Surrogate-model predictions for materials that may not exist (not simulated directly).

With ML-DFT-r2SCAN, we obtain for Tl in Ti at 800 K a free energy of segregation to grain boundaries of -0.33 eV.

Calculations on LuAuAl2 (P4/mmm) with ML-DFT-r2SCAN yield a bulk modulus of 101 GPa.

Calculations on BaNd2MnO5 (I4/mcm) with ML-r2SCAN+U yield a hole mass of 8.5 m_e.

Calculations on Ti2AlN deposited on AlN(10-10) with ML-DFT-r2SCAN yield an interface energy of 0.19 J/m².

Calculations on GaAs/AlGaAs (Al content 37.5%) grown on Al0.375Ga0.625As(001) with ML-HSE06 + spin-orbit coupling (remark: this method failed a lab check) yield a hole barrier from the first layer into the second of 0.22 eV.

Calculations on C2/m NbSb2(20-1) on F-43m InSb(111)A with ML-r2SCAN+rVV10 with HSE06 band edges (remark: this method failed a lab check) yield an electron barrier of 0.08 eV.

Calculations on Sc3RuC4 deposited on Si(111) with ML-DFT-r2SCAN yield an interface energy of 0.26 J/m².

Calculations on MgBe3Cr4SiS12 (P-1) with ML-HSEsol yield an estimated band gap of 2.29 eV.

With ML-r2SCAN and PBEsol+U, we obtain for Mg8Cd3SnS12 (P1) a static dielectric constant of 9.2.

With ML-r2SCAN+rVV10, we obtain for a film of RbHoS2(0001) on monoclinic BiVO4(110) (remark: this method failed a lab check) a work of separation of 0.63 J/m².

Calculations on a-Si39.4Al1.2O17.2N42.2 with ML-r2SCAN with HSE06's shift (remark: a learned potential made the glass; this method failed a lab check) yield an estimated Tauc gap of 4.87 eV.

With ML-PBEsol + spin-orbit coupling, we obtain for BaCuMg2Se4 (Cmcm) a resistivity at 300 K of 92 μΩ cm.

Calculations on the La impurity in Pt at T = 650 K with ML-DFT-r2SCAN yield a free energy of segregation to grain boundaries of -1.39 eV.

Calculations on Cs3La3US8 (R-3m) with ML-DFT-HSE06 yield an estimated band gap of 2.48 eV.

With ML-DFT-r2SCAN, we obtain for Ti5Te8 (C2/m) a mean linear thermal expansion at 300 K of 15.2 ppm/K.

With ML-r2SCAN+U, we obtain for Mn6O7F5 (Cm) (remark: without LO-TO splitting) a highest zone-center phonon frequency of 734 cm⁻¹.